ML estimates for materials that may not exist (not simulated directly):

We ran ML-r2SCAN on Co2IrGe (space group Fmmm) and found that its imaginary part of the interband dielectric function at 5 eV is 9.1.

When Sc2PtGa3 (space group P6_3/mmc, no. 194) is calculated with ML-r2SCAN, the imaginary part of the interband dielectric function at 5 eV is 11.3.

When Hf6ZnAl (space group Fm-3m, no. 225) is calculated with ML-r2SCAN, the imaginary part of the interband dielectric function at 5 eV is 6.89.

When Zr4AuAlN2 (space group P-6m2, no. 187) is calculated with ML-r2SCAN, the imaginary part of the interband dielectric function at 5 eV is 7.29.